Rough figures, taken from calculations and perturbed at random

We ran approximate HSE06 on the Hf$_\text{Al}$–Hf$_\text{Al}$ center in corundum (Al$_{2}$O$_{3}$) and found that its binding energy (neutral pair from neutral constituents, positive = bound) is 1.6 eV.
When the Si$_\text{Sb}$–Te$_\text{Sb}$ center in cubic GaSb is calculated with approximate HSE06, the binding energy (Fermi level at the valence band maximum, positive = bound) is -0.33 eV.
When the Al$_\text{Y}$–Si$_\text{Y}$ center in bixbyite Y$_{2}$O$_{3}$ is calculated with approximate HSE06 (remark: the host may rearrange around Al_Y–Si_Y(+3)), the binding energy ((Al$_\text{Y}$-Si$_\text{Y}$)$^{3+}$ formed from Al$_\text{Y}^{+}$ + Si$_\text{Y}^{2+}$, positive = bound) is 0.9 eV.
When Cd on In's site next to Mg on In's site in zinc-blende InP (F-43m) is calculated with approximate HSE06 (remark: the host may rearrange around Cd_In–Mg_In(0)), the binding energy (neutral pair from neutral constituents, positive = bound) is -0.21 eV.
When the C$_\text{O}$–Hf$_\text{Zr}$ center in m-ZrO$_{2}$ is calculated with approximate HSE06 (remark: C_O–Hf_Zr(+6) may not be converged; C_O(+6) may not be converged), the binding energy ((C$_\text{O}$-Hf$_\text{Zr}$)$^{6+}$ formed from C$_\text{O}^{6+}$ + Hf$_\text{Zr}^{0}$, positive = bound) is 0.01 eV.
We ran approximate HSE06 on the Ti$_\text{Hf}$–V$_\text{Hf}$ center in monoclinic HfO$_{2}$ (P2$_{1}$/c) (remark: some electrons of Ti_Hf–v_Hf(-5) may be the host's own; Ti_Hf–v_Hf(-5) may not be converged; Ti_Hf–v_Hf can rearrange into a lower defect; v_Hf(-4) may not be converged) and found that its binding energy ((Ti$_\text{Hf}$-V$_\text{Hf}$)$^{5-}$ formed from Ti$_\text{Hf}^{-}$ + V$_\text{Hf}^{4-}$, positive = bound) is -0.35 eV.
When the Hf$_\text{In}$–Sn$_\text{In}$ center in c-In$_{2}$O$_{3}$ is calculated with approximate HSE06, the binding energy ((Hf$_\text{In}$-Sn$_\text{In}$)$^{2+}$ formed from Hf$_\text{In}^{+}$ + Sn$_\text{In}^{+}$, positive = bound) is -0.31 eV.
We ran approximate HSE06 on the Cl$_\text{S}$–V$_\text{S}$ center in zincblende ZnS (F$\bar{4}$3m) (remark: the host may rearrange around Cl_S–v_S(-1)) and found that its binding energy ((Cl$_\text{S}$-V$_\text{S}$)$^{-}$ formed from Cl$_\text{S}^{+}$ + V$_\text{S}^{2-}$, positive = bound) is 0.8 eV.